Machine-learning estimates, not calculations

formula & symmetry & case & method & result \\
\hline
4H-SiC & - & interstitial H beside a Br atom occupying a C site & estimated HSE06 & association energy for Br_C(+3) + H_i(-1) → Br_C–H_i(+2) 2.3 eV \\
monoclinic HfO2 & P21/c & P on O's site next to Sc on Hf's site & estimated HSE06 & binding energy (Fermi level at the conduction band's bottom) -0.16 eV \\